Surrogate-model predictions

monoclinic HfO2 (space group P21/c), C on O's site next to W on Hf's site by estimated HSE06 (remark: shallow levels aren't counted) -> transition level above valence band (+6/+4) 2.02 eV